Estimated by a model fitted to DFT

[estimated r2SCAN+rVV10] cubic Laves phase ZrW2(110)/cubic Cu3NbS4(110) interface (remark: this method failed a lab check: work of separation): work of separation = 3.22 J/m²
[estimated r2SCAN+rVV10] Zn(0001) on LiYF4(101) (scheelite structure) (remark: this method failed a lab check: a work of adhesion's change between two substrates): work of separation = 0.3 J/m²
[estimated r2SCAN+rVV10] Pm-3m HoTl(100) on Pm-3m CoAl(100): work of separation = 4.13 J/m²
[estimated r2SCAN+rVV10] cubic CoSi2(110)/chalcopyrite AgGaTe2(101) interface (remark: this method failed a lab check: work of separation): work of separation = 1.24 J/m²
[estimated r2SCAN+rVV10] hexagonal NbAu2(10-11)/cubic RbCl(110) interface (remark: this method failed a lab check: work of separation): work of separation = 0.68 J/m²
[estimated r2SCAN+rVV10] B3 BeTe(110)/matlockite-type CaHBr(001) interface: work of separation = 0.18 J/m²
[estimated r2SCAN+rVV10] tetragonal Sr2TiO4(001)/cubic perovskite KMgH3(110) interface: work of separation = 0.46 J/m²
[estimated r2SCAN+rVV10] cubic YPt3(100)/cubic ScPd3(110) interface: work of separation = 4.2 J/m²
[estimated r2SCAN+rVV10] Ag(001)/Nb-terminated Nb2AlC(0001) (211 MAX structure) (remark: this method has passed no lab check, and failed one on pairs that react): work of separation = 3.28 J/m²
[estimated r2SCAN+rVV10] I4/mcm W5Si3(100) on P63/mmc Ru(0001): work of separation = 3.45 J/m²
[estimated r2SCAN+rVV10] P42/mnm TiO2(100) on F-43m ScNiSb(110): work of separation = 1.24 J/m²
[estimated r2SCAN+rVV10] orthorhombic Ag2BaSnSe4(010)/antifluorite Be2C(111) interface: work of separation = 0.38 J/m²
[estimated r2SCAN+rVV10] cubic CoSi(100)/orthorhombic Cu2GeTe3(010) interface: work of separation = 1.32 J/m²
[estimated r2SCAN+rVV10] orthorhombic Y3Ge4(001)/body-centered cubic Mo(111) interface: work of separation = 3.34 J/m²
[estimated r2SCAN+rVV10] tetragonal CrO2(100)/tetragonal MgH2(100) interface (remark: this method failed a lab check: work of separation): work of separation = 2.38 J/m²
[estimated r2SCAN+rVV10] tetragonal Tb2O2Te(103)/orthorhombic BaZnF4(010) interface: work of separation = 0.9 J/m²
[estimated r2SCAN+rVV10] Pm-3m SmRh(110) on Pm-3m SrMg(110): work of separation = 1.71 J/m²
[estimated r2SCAN+rVV10] face-centered cubic Pt(100)/hexagonal close-packed Lu(10-10) interface: work of separation = 5.96 J/m²
[estimated r2SCAN+rVV10] tetragonal Zr3Te(100)/tetragonal ZrSiS(001) interface: work of separation = 1.76 J/m²
[estimated r2SCAN+rVV10] P63/mmc Ta3AlC2(0001) on I41/amd Sn(100): work of separation = 3.18 J/m²
[estimated r2SCAN+rVV10] orthorhombic PtF4(110)/orthorhombic PdF4(110) interface: work of separation = 1.61 J/m²
[estimated r2SCAN+rVV10] CaF2-type NiSi2(110)/orthorhombic LiC(101) interface (remark: this method failed a lab check: work of separation): work of separation = 0.37 J/m²
[estimated r2SCAN+rVV10] cubic Laves phase MgCu2(110)/wurtzite CuI(11-20) interface (remark: this method failed a lab check: work of separation): work of separation = 1.25 J/m²
[estimated r2SCAN+rVV10] cubic LaSn3(110)/orthorhombic Nb2B3(010) interface: work of separation = 2.84 J/m²
[estimated r2SCAN+rVV10] I41md TaP(001) on Fd-3m Ti2C(100): work of separation = 3.78 J/m²
[estimated r2SCAN+rVV10] cubic LuMg(111)/trigonal TiTe2(0001) interface: work of separation = 1.75 J/m²
[estimated r2SCAN+rVV10] rock-salt ThGe(100)/hexagonal TaB2(10-12) interface: work of separation = 3.18 J/m²
[estimated r2SCAN+rVV10] orthorhombic V2B3(010)/cubic VH2(111) interface: work of separation = 3.74 J/m²
[estimated r2SCAN+rVV10] Cu3Au-type HfIr3(111)/L12 ThRh3(111) interface: work of separation = 4.98 J/m²
[estimated r2SCAN+rVV10] HfO2(010) [Pbca]/orthorhombic ZnSiN2(010) interface: work of separation = 4.05 J/m²
[estimated r2SCAN+rVV10] orthorhombic PtGe(101)/orthorhombic BaZnF4(110) interface (remark: this method failed a lab check: work of separation): work of separation = 0.5 J/m²
[estimated r2SCAN+rVV10] B35 CoSn(10-10)/hexagonal Ta2AlC(0001) interface: work of separation = 4.59 J/m²